ZnAl2SiN4 (No. 8) was studied in ML-DFT (r2SCAN), where its high-frequency dielectric constant ε∞ (r2SCAN) equals 4.51.